# Predictions of a model fitted to DFT for possibly hypothetical materials

bilayer AgOGa | ML-r2SCAN+rVV10 (remark: this method failed a lab check) | interfacial work of separation 0.431 J m⁻²
actinium iodide (P6₃/m, hexagonal), (101̄0) facet, from the bulk band edges | ML-r2SCAN+rVV10 | ionisation energy 6.63 eV
SrZn₂Bi₂ (P2₁/m, monoclinic), (100) facet | ML-DFT-r2SCAN | work function Φ 3.63 eV
LuW15O48 (P1) | ML-r2SCAN+U | ω_p 0.46 eV
bilayer CrCu2Se4 | ML-r2SCAN+rVV10 (remark: this method failed a lab check) | interfacial work of separation 0.354 J m⁻²
Ba4In2Se2S5 (P4/mbm), (100) surface | ML-r2SCAN+rVV10 | ionisation energy 5.14 eV
Ta₄GaFe₃O₁₆ (Pcca, orthorhombic) | ML-r2SCAN+U | B_0 216 GPa
AlSiP₃ (Pnma, orthorhombic), substitutional C impurity at the P site, at the allowed chemical potentials that minimize its formation energy | ML-r2SCAN with HSE06 band edges (remark: further charges may be stable) | formation energy ΔE_f with the Fermi level at the center of the bandgap 1.90 eV